Surrogate-model predictions

The nearest-neighbour configuration of one Fe atom in place of a host Si atom and interstitial Li in α-quartz SiO2 was studied in ML-HSE06, where its energy gain upon Fe_Si(-1) + Li_i(-1) → Fe_Si–Li_i(-2) equals 0.13 eV.
Within ML-predicted HSE06, As replacing an O atom next to a Ta atom occupying a Hf site in monoclinic HfO2 is found to have an energy lowering upon pairing, As_O(+7) + Ta_Hf(+1) → As_O–Ta_Hf(+8) of -1.34 eV.
A complex of boron substituting for carbon and a copper atom occupying a carbon site in 4H-SiC was studied in ML-estimated HSE06 (remark: shallow levels aren't counted), where its transition level above valence band (0/-1) equals 1.24 eV.
Within ML-HSE06, Mg on Hf's site next to interstitial H in HfZrO4 (Pc) (an ordered alloy) is found to have a Fermi-level-dependent binding energy at mid-gap of 0.85 eV.
Within estimated hybrid DFT (HSE06), a substitutional N impurity at the O site next to vanadium at an interstitial site in α-quartz GeO₂ (No. 152) (remark: shallow levels aren't counted) is found to have a transition level ε(1+/0) measured from the VBM of 4.01 eV.
Substitutional Na on the Al sublattice next to Zr replacing an Al atom in α-Al2O3 was studied in ML-estimated HSE06, where its pair binding energy at total charge +1 equals 0.62 eV.
F on the O sublattice next to Te on the O sublattice in InGaZnO4 (P2/m) (an ordered alloy) was studied in surrogate HSE06 (remark: shallow levels aren't counted), where its position of the +5/+3 level above the VBM equals 0.07 eV.
A nearest-neighbor pair of interstitial potassium and a gallium atom at an interstitial site in wurtzite GaN was studied in surrogate HSE06, where its binding energy (positive if they attract) (Ga_i(+1) + K_i(+1) + 2 e⁻ → Ga_i–K_i(0)) equals 0.28 eV.
Ag_int in the +2 charge state in Sc2O3 (bixbyite) was studied in ML-r2SCAN, where its migration barrier equals 1.52 eV.
Within ML-HSE06, niobium replacing a zirconium atom paired with titanium substituting for silicon in ZrSiO4 (I41/amd) (remark: shallow levels aren't counted) is found to have a transition level above valence band (-1/-2) of 5.9 eV.
Within estimated HSE06, P on Al's site next to Ti on Al's site in zinc-blende AlAs (F-43m) is found to have a fixed-charge binding energy (q = +2) of 0.17 eV.
Substitutional Ga on the Al sublattice paired with an extra, interstitial H atom in wurtzite AlN was studied in surrogate HSE06, where its neutral-state association energy equals -0.02 eV.